Estimated by a model fitted to DFT

When Ce(111) on NbN(110) (rock salt structure) is calculated with ML-predicted r2SCAN+rVV10 (remark: this method has passed no lab check, and failed one on pairs that react), the ideal work of separation (W_sep) is 3.59 J/m2.
We ran ML-predicted r2SCAN+rVV10 on HfGe2 (010) (Cmcm) deposited on K2Se3 (110) (Cmc21) (remark: this method failed a lab check: work of separation) and found that its separation work is 0.75 J/m2.
We ran ML-predicted r2SCAN+rVV10 on Ag (100) (Fm-3m) deposited on SrZrO3 (110) (Pm-3m) (remark: this method failed a lab check: work of separation) and found that its separation work is 0.86 J/m2.
When HgF2 (100) (Fm-3m) deposited on GaAs (100) (F-43m) is calculated with ML-predicted r2SCAN+rVV10, the separation work is 2.24 J/m2.
When CuPN2 (100) (I-42d) deposited on TlSbTe2 (0001) (R-3m) is calculated with ML-predicted r2SCAN+rVV10, the separation work is 1.01 J/m2.
We ran ML-predicted r2SCAN+rVV10 on BaAg2 (011) (Imma) deposited on SnO2 (110) (P42/mnm) (remark: this method failed a lab check: work of separation) and found that its separation work is 1.63 J/m2.
When BaTiO3 (11-20) (R3m) deposited on InGaAs2 (100) (P-4m2) [zincblende (110)] is calculated with ML-predicted r2SCAN+rVV10, the separation work is 1.09 J/m2.
We ran ML-predicted r2SCAN+rVV10 on Cu (100) (Fm-3m) deposited on Cr3C2 (101) (Pnma) and found that its separation work is 3.39 J/m2.
When Zr5Ge3 (10-10) (P63/mcm) deposited on Ca4Bi2O (001) (I4/mmm) is calculated with ML-predicted r2SCAN+rVV10 (remark: this method failed a lab check: work of separation), the separation work is 1.53 J/m2.
When Pm-3m Ca3SnO(110) on P4/nmm PrSF(001) is calculated with ML-predicted r2SCAN+rVV10, the separation work is 0.87 J/m2.
We ran ML-predicted r2SCAN+rVV10 on CaS (100) (Fm-3m) deposited on GaN (100) (F-43m) and found that its separation work is 1.11 J/m2.
We ran ML-predicted r2SCAN+rVV10 on R-3m Bi2GeTe4(0001) on Fm-3m Xe(111) and found that its separation work is 0.18 J/m2.
We ran ML-predicted r2SCAN+rVV10 on Ni3Sn4 (001) (C2/m) deposited on AlInP2 (001) (P-4m2) [zincblende (100)] (remark: this method failed a lab check: work of separation) and found that its separation work is 1.2 J/m2.
When BaAg5 (10-10) (P6/mmm) deposited on Pt2Si (101) (I4/mmm) is calculated with ML-predicted r2SCAN+rVV10, the separation work is 2.1 J/m2.
We ran ML-predicted r2SCAN+rVV10 on P63/mmc Co(10-10) on Pm-3m TiRe(110) and found that its separation work is 4.78 J/m2.
When Al (111) (Fm-3m) deposited on ThN (111) (Fm-3m) is calculated with ML-predicted r2SCAN+rVV10, the separation work is 2.86 J/m2.
When P-3m1 Zr5Te6(10-11) on Pm-3m CoAl(110) is calculated with ML-predicted r2SCAN+rVV10, the separation work is 1.28 J/m2.
When NdCd (100) (Pm-3m) deposited on LaAlO3 (110) (Pm-3m) is calculated with ML-predicted r2SCAN+rVV10 (remark: this method failed a lab check: work of separation), the separation work is 1.68 J/m2.
We ran ML-predicted r2SCAN+rVV10 on Fm-3m K2O(111) on Cmc21 Ag2GeS3(010) and found that its separation work is 0.48 J/m2.
We ran ML-predicted r2SCAN+rVV10 on LaPb3 (110) (Pm-3m) deposited on NbTe4 (100) (P4/mcc) and found that its separation work is 1.04 J/m2.
We ran ML-predicted r2SCAN+rVV10 on TiTe2 (0001) (P-3m1) deposited on Lu (10-10) (P63/mmc) and found that its separation work is 1.98 J/m2.
We ran ML-predicted r2SCAN+rVV10 on PdCoO2 (01-12) (R-3m) deposited on InSb (110) (F-43m) (remark: this method failed a lab check: work of separation) and found that its separation work is 0.95 J/m2.
When WN (0001) (P-6m2) deposited on Sr2Ge (001) (Pnma) is calculated with ML-predicted r2SCAN+rVV10 (remark: this method failed a lab check: work of separation), the separation work is 2.8 J/m2.
We ran ML-predicted r2SCAN+rVV10 on PtS (110) (P42/mmc) deposited on RuP2 (001) (Pnnm) and found that its separation work is 2.48 J/m2.